About these data: all values are estimated by a machine-learned model of the named method and are neither calculated nor measured. Some random noise has been added.

The surrogate r²SCAN+rVV10 data give the relaxed interfacial work of separation for sinoite-structured Si₂N₂O(110) covered first with O at a coverage of 0.79 ML and then with Cr(110) (remark: this method failed its lab check) as 1.3 J/m².
Within surrogate r²SCAN, the relaxed adhesion energy (work per area to split the interface, minimized over which surface keeps the impurity) for In(101) bonded to zircon-structured HfSiO₄(101) with 12.0 atoms of Cl per square nanometre in between (remark: not checked against measurements) comes to 0.3 J/m².
Evaluating the relaxed separation energy per unit area for the W(110)/Fe2P-structured Pd₂Si(0001) interface after the addition of an amount of Si equivalent to 0.09 ML (remark: not checked against measurements) with surrogate r²SCAN gives about 3.50 J/m².
If you need the relaxed work of separation (impurity left on the energetically preferred surface) for the W(110)/Ta-terminated TaN(0001) (tungsten carbide type) stack with F at 0.93 monolayer coverage between the layers (remark: not checked against measurements), surrogate r²SCAN gives 0.2 J/m².
Turning to a layer of Pt(001) on a substrate of TiSi₂(001) (C54 type) with 1.4e15 B atoms per square centimetre sandwiched between them (remark: this method has passed no lab check, and failed one on pairs that react), the surrogate r²SCAN+rVV10 work of separation after relaxation amounts to about 2.61 J/m².
What does surrogate r²SCAN+rVV10 give for the film-substrate work of separation (including relaxation, with the impurity remaining on the surface where it is more stable) of a film of NiAl(110) on α-MoB-structured WB(112) with 0.55 ML of Cl at the interface (remark: this method has passed no lab check, and failed one on pairs that react)? 0.6 J/m².
Entry for an overlayer of Au(111) on Re-terminated rhenium diboride-structured ReB₂(0001) with S at a dose of 3.9e14 cm^-2 at the buried interface (remark: not checked against measurements): surrogate r²SCAN relaxed work of adhesion = about 0.84 J/m².
The surrogate r²SCAN+rVV10 data give the interfacial work of separation (both surfaces relaxed, impurity retained by the one that binds it more strongly) for the Ni(111)-on-Ga₂O₃(0001) (corundum type) interface carrying 4.7 atoms/nm² of P (remark: this method failed a lab check: a work of adhesion's change between two substrates) as 1.3 J/m².
Surrogate r²SCAN predicts the work of separation for the In(101)/ZrO₂(210) (polar orthorhombic hafnia type) interface with H at 9.5 atoms per nm² (remark: not checked against measurements) to be about 0.2 J/m².
The surrogate r²SCAN+rVV10 functional places the interfacial work of separation for an overlayer of Al(001) on rhenium diboride-structured ReB₂(101̄0) with Zr at a dose of 6.2e14 cm^-2 at the buried interface (remark: this method has passed no lab check, and failed one on pairs that react) at 3.8 J/m².
What does surrogate r²SCAN give for the work of separation after relaxation of an interface holding H at an areal density of 6.1 nm^-2 between Cd(0001) and litharge-structured SnO(001) (remark: not checked against measurements)? 0.2 J/m².
According to surrogate r²SCAN+rVV10, the relaxed separation work (lower of the values for leaving the impurity on the film or on the substrate) for a film of In(101) on rock salt-structured SrO(001) with 11.8 Ti atoms per square nanometre at the interface (remark: this method failed a lab check: a work of adhesion's change between two substrates) equals about 1.68 J/m².
Surrogate r²SCAN predicts the work of separation for an interface holding an amount of S equivalent to 0.82 ML between Cu(111) and Co2Si-structured Ni₂Si(210) (remark: not checked against measurements) to be 2.1 J/m².
Next is Ir(111) deposited over C at 0.75 monolayer coverage on Fe2P-structured Pd₂Si(112̄1) (remark: this method has passed no lab check, and failed one on pairs that react), where surrogate r²SCAN+rVV10 puts the work of separation at about 2.4 J/m².
For reference, the surrogate r²SCAN work of separation (relaxed, with the impurity staying on whichever surface gives the lower energy) for W(110)/S-terminated 211 MAX-structured Ti₂SC(0001) with a sheet density of 1.0e15 Mn atoms per cm² between film and substrate (remark: not checked against measurements) is about 2.81 J/m².
Note on Sr-terminated orthorhombic perovskite-structured SrHfO₃(101) covered first with 6.0 atoms of Si per square nanometre and then with RuAl(110) (remark: this method failed a lab check: a work of adhesion's change between two substrates): film-substrate work of separation (including relaxation, with the impurity remaining on the surface where it is more stable) with surrogate r²SCAN+rVV10 is 1.9 J/m².
What does surrogate r²SCAN+rVV10 give for the interfacial work of separation of Sn(100) deposited over 13.5 atoms of Cl per square nanometre on W-terminated CuAl2-structured W₂B(001) (remark: this method has passed no lab check, and failed one on pairs that react)? 1.00 J/m².
The surrogate r²SCAN relaxed interfacial work of separation for W(110) deposited over F at an areal density of 3.3 nm^-2 on rock salt-structured TiN(110) (remark: not checked against measurements) is 1.0 J/m².
